Machine-learning estimates, not calculations

Q: What does ML-r²SCAN+rVV10 give for Fm-3m Pd(110) on Pm-3m VIr3(111)?
A: The work of separation (WoS) is 4 J/m^2.

Task: estimate the ML-r²SCAN+rVV10 result for Ta3B2(111) on top of Nb3B2(111).
Answer: work of separation (WoS) 7.3 J/m^2

Task: estimate the ML-r²SCAN+rVV10 result for Ta2C(01-11) on top of Nb2AlC(0001).
Answer: work of separation (WoS) 5.1 J/m^2

Task: estimate the ML-r²SCAN+rVV10 result for YF3(010) covered by Ru(0001) (remark: this method failed a lab check: a work of adhesion's change between two substrates).
Answer: interfacial cleavage energy 0.4 J/m^2

Q: What does ML-r²SCAN+rVV10 give for Pr2O2S(01-11) on top of RbF(100)?
A: The work of separation (WoS) is 0.5 J/m^2.

Task: estimate the ML-r²SCAN+rVV10 result for La2O2S(0001) on top of tetragonal HfO2(101).
Answer: work of separation (WoS) 1.7 J/m^2

Q: What does ML-r²SCAN+rVV10 give for VNi3(112) on top of Al(111)?
A: The work of separation (WoS) is 4 J/m^2.

Q: What does ML-r²SCAN+rVV10 give for P63/mmc Tm(0001) on Pnma GaO2H(100) (remark: this method failed a lab check: work of separation)?
A: The work of separation (WoS) is 2.7 J/m^2.

Q: What does ML-r²SCAN+rVV10 give for Ta(110) on top of Rb2PtCl6(111) (remark: this method failed a lab check: work of separation)?
A: The work of separation (WoS) is 1.6 J/m^2.

Q: What does ML-r²SCAN+rVV10 give for P3121 IrGe4(10-10) on R-3m Sb2Te3(0001) (remark: this method failed a lab check: work of separation)?
A: The work of separation (WoS) is 0.7 J/m^2.

Task: estimate the ML-r²SCAN+rVV10 result for HfS3(001) on top of Lu2O3(110).
Answer: work of separation (WoS) 0.6 J/m^2

Q: What does ML-r²SCAN+rVV10 give for Ti2N(110) on top of BaSiO3(001) (remark: this method failed a lab check: work of separation)?
A: The work of separation (WoS) is 1.2 J/m^2.

Q: What does ML-r²SCAN+rVV10 give for Pt3Si(10-1) on top of YbIn(100)?
A: The work of separation (WoS) is 3.5 J/m^2.

Q: What does ML-r²SCAN+rVV10 give for P63/mmc Ti3SiC2(0001) on Fm-3m Pd(111)?
A: The work of separation (WoS) is 5.6 J/m^2.

Q: What does ML-r²SCAN+rVV10 give for Pt2Si(101) on top of V2MoO8(010) (remark: this method failed a lab check: work of separation)?
A: The work of separation (WoS) is 1.3 J/m^2.

Q: What does ML-r²SCAN+rVV10 give for Sb2Se3(101) on top of LaAsTe(001)?
A: The work of separation (WoS) is 0.5 J/m^2.

Task: estimate the ML-r²SCAN+rVV10 result for La2O3(0001) covered by Sc(0001) (remark: this method failed a lab check: a work of adhesion's change between two substrates).
Answer: interfacial cleavage energy 1.8 J/m^2

Q: What does ML-r²SCAN+rVV10 give for ZrS(001) on top of LuIr2(110)?
A: The work of separation (WoS) is 2.6 J/m^2.

Q: What does ML-r²SCAN+rVV10 give for MnAs(10-10) on top of PtCoO2(01-12)?
A: The work of separation (WoS) is 1.5 J/m^2.

Q: What does ML-r²SCAN+rVV10 give for P4/mmm MnPt(110) on F-43m ZnS(110) (remark: this method failed a lab check: work of separation)?
A: The work of separation (WoS) is 1.2 J/m^2.

Q: What does ML-r²SCAN+rVV10 give for Nb5Te4(100) on top of RuAl(110)?
A: The work of separation (WoS) is 1.2 J/m^2.

Q: What does ML-r²SCAN+rVV10 give for TaO2(101) on top of LaGa2(10-12)?
A: The work of separation (WoS) is 1.5 J/m^2.

Q: What does ML-r²SCAN+rVV10 give for FePt(100) on top of Sr2Sn(001) (remark: this method failed a lab check: work of separation)?
A: The work of separation (WoS) is 2.3 J/m^2.

Q: What does ML-r²SCAN+rVV10 give for Zn(0001) on top of Ta3N5(110) (remark: this method failed a lab check: work of separation)?
A: The work of separation (WoS) is 0.9 J/m^2.

Task: estimate the ML-r²SCAN+rVV10 result for LaInO3(001) covered by Pd(001) (remark: this method failed a lab check: a work of adhesion's change between two substrates).
Answer: interfacial cleavage energy 1.7 J/m^2

Task: estimate the ML-r²SCAN+rVV10 result for TiW(111) [bcc (111)] on top of Al(110).
Answer: work of separation (WoS) 4.4 J/m^2

Q: What does ML-r²SCAN+rVV10 give for CoSn(0001) on top of BaAg5(0001)?
A: The work of separation (WoS) is 2.1 J/m^2.

Q: What does ML-r²SCAN+rVV10 give for CaZrO3(010) on top of LiF(100)?
A: The work of separation (WoS) is 1.1 J/m^2.

Q: What does ML-r²SCAN+rVV10 give for Pm-3m PdCu3(100) on Pm-3n Nb3Ge(100)?
A: The work of separation (WoS) is 3.9 J/m^2.

Q: What does ML-r²SCAN+rVV10 give for NiB(010) on top of Ni2In3(01-11)?
A: The work of separation (WoS) is 2.1 J/m^2.

Q: What does ML-r²SCAN+rVV10 give for FePt(100) on top of ZnSe2(110) (remark: this method failed a lab check: work of separation)?
A: The work of separation (WoS) is 1.9 J/m^2.

Task: estimate the ML-r²SCAN+rVV10 result for Fe(100) on top of AuZn(110).
Answer: work of separation (WoS) 3.1 J/m^2